# Predictions of a model fitted to DFT for known or invented materials (not first-principles results)

ML-DFT-r2SCAN gives the (112) facet of Ba<sub>3</sub>Lu<sub>2</sub>O<sub>6</sub> (space group I4/mmm) a surface energy of 0.89 J/m².

ML-DFT-r2SCAN predicts that the (210) facet of Mn<sub>2</sub>Zn<sub>3</sub>Fe<sub>5</sub> (space group P2<sub>1</sub>/m) has a surface energy of 1.78 J/m².

ML-DFT-r2SCAN predicts that the (01-12) surface of ZrNbC (space group P3m1) has a surface energy of 2.06 J/m².

ML-DFT-r2SCAN gives the (112) facet of Na<sub>3</sub>Au<sub>4</sub>Ga<sub>4</sub> (space group Immm) a surface energy of 0.61 J/m².

ML-r2SCAN+rVV10 gives the (100) facet of Tl<sub>4</sub>Al<sub>2</sub>TeSe<sub>4</sub> (space group Cmc2<sub>1</sub>) a surface energy of 0.25 J/m².

ML-DFT-r2SCAN gives the (20-1) surface of Sr2InAl2 (space group C2/m) a surface energy of 0.51 J/m².

ML-DFT-r2SCAN predicts that the (001) surface of FeCoSi (space group P21/m) has a surface energy of 2.10 J/m².

ML-DFT-r2SCAN gives the (041) facet of BaMg<sub>33</sub>Ni<sub>3</sub>Rh<sub>6</sub>Au<sub>3</sub> (space group Cmcm) a surface energy of 0.94 J/m².

ML-DFT-r2SCAN gives the (11-1) facet of ThMn<sub>2</sub>CoPt<sub>3</sub>S<sub>2</sub> (space group C2) a surface energy of 1.05 J/m².

ML-r2SCAN+rVV10 predicts that the (114) facet of Zn<sub>2</sub>SnP<sub>2</sub>S (space group I-4m2) has a surface energy of 0.89 J/m².

ML-DFT-r2SCAN predicts that the (103) surface of Hf7Ta6Te8Rh2S12 (space group Fddd) has a surface energy of 0.60 J/m².

ML-DFT-r2SCAN gives the (131) surface of Sr2Mo8Ge (space group Amm2) a surface energy of 1.52 J/m².

ML-r2SCAN+rVV10 predicts that the (51-2) facet of Ca<sub>5</sub>As<sub>8</sub> (space group C2/m) has a surface energy of 0.69 J/m².

ML-DFT-r2SCAN predicts that the (01-13) facet of FeCu<sub>3</sub>Al<sub>6</sub> (space group P-3m1) has a surface energy of 1.48 J/m².

ML-DFT-r2SCAN gives the (31-1) facet of Ca<sub>4</sub>Mg<sub>3</sub>Zr<sub>8</sub>Cu<sub>9</sub> (space group C2/m) a surface energy of 1.25 J/m².

ML-DFT-r2SCAN predicts that the (112) surface of MgCdS2 (space group P-4m2) has a surface energy of 0.57 J/m².